These notes report only estimates from a machine-learned model of what the named methods would give, not calculations or measurements. Some random noise has been added.

For Mo at an interstitial site as a nearest neighbour of the Ru_i defect in silicon (remark: all defects neutral), the defect-pair binding energy at the ML-predicted HSE06 level of theory is about 1.44 eV.
The predicted neutral binding energy (referenced to the two isolated neutral defects, positive if pairing is favoured) for silicon with Mn on the Si sublattice sitting right next to Te at a site normally held by Si, using ML-predicted HSE06, is 2.45 eV.
The ML-predicted HSE06 prediction for the total vacancy-dopant binding energy of the vacancy-dopant cluster TeC2V in Ge (remark: all defects neutral) is 2.99 eV.
Turning to a single Na atom replacing Si adjacent to Zr occupying one Ge site in SiGe, ordered as zinc blende (the real alloy is random) (remark: all defects neutral), the ML-predicted HSE06 pairwise binding energy amounts to 2.8 eV.
Using ML-predicted HSE06, we find that the total vacancy-dopant binding energy for the vacancy-dopant cluster TeSn2V in germanium (remark: all defects neutral) is 3.75 eV.
The ML-predicted HSE06 prediction for the defect-defect binding energy of the nearest-neighbour configuration of interstitial Ta and the Al interstitial in silicon (remark: all defects neutral) is about 0.7 eV.
Q: What is the ML-predicted HSE06 interstitial trapping energy for an extra C atom between lattice sites added to a dopant-vacancy complex of composition Al4V in Ge (Fd-3m) (remark: all defects neutral)? A: 5.98 eV.
For Ge (Fd-3m) containing Hf at an interstitial site attached to a cluster of four Zn substituted next to a vacancy, the attachment energy (one extra neutral interstitial joining a neutral cluster, positive if bound) at the ML-predicted HSE06 level of theory is about 2.48 eV.
The pair dissociation energy (energy needed to split the neutral pair into isolated neutral defects) that ML-predicted HSE06 assigns to the Fe-on-Ge substitution in the first coordination shell of W occupying one Ge site in Ge (Fd-3m) is 1.3 eV.
For the pair stabilization energy (energy saved by combining two neutral defects into a neutral complex) for germanium with the Ga_Ge substitutional defect sitting right next to Pd at an interstitial site, the ML-predicted HSE06 value is 0.9 eV.
Turning to a pair of adjacent defects in SiGe, ordered as zinc blende (the real alloy is random) comprising the Co_i defect and a single Ni interstitial, the ML-predicted HSE06 pair stabilization energy (energy saved by combining two neutral defects into a neutral complex) amounts to about 0.8 eV.
We report the ML-predicted HSE06 defect-defect binding energy for a pair of adjacent defects in SiGe, ordered as zinc blende (the real alloy is random) comprising vanadium substituting for Ge and an interstitial N atom (remark: all defects neutral) as about 2.9 eV.
The table lists the ML-predicted HSE06 attachment energy (one extra neutral interstitial joining a neutral cluster, positive if bound) for a vacant site bordered by one C in substitutional positions in germanium after capturing the Li_i defect as about 2.6 eV.
Note that the ML-predicted HSE06 stepwise interstitial binding energy for the defect in Ge made by adding Mn at an interstitial site to a dopant-vacancy complex of composition B3V (remark: all defects neutral) is 4.1 eV.
Evaluating the interstitial trapping energy for Si containing interstitial O attached to a complex of one vacancy and two Mg on adjoining lattice sites (remark: all defects neutral) with ML-predicted HSE06 gives 2.9 eV.
Method: ML-predicted HSE06; property: pair binding strength (energy by which the neutral pair lies below its separate neutral constituents); structure: an extra H atom between lattice sites with C at a site normally held by Ge as its nearest neighbour in germanium; value: 1.4 eV.
